Surrogate-model predictions for possibly hypothetical materials (not first-principles results):

Task: estimate the ML-r2SCAN+rVV10 result for CsAgZnGeP4 in I-4.
Answer: crystal density 4.49 g/cm3

Task: estimate the ML-r2SCAN+rVV10 result for Rb5Cd2Pt2Bi5 in C2/m.
Answer: crystal density 6.94 g/cm3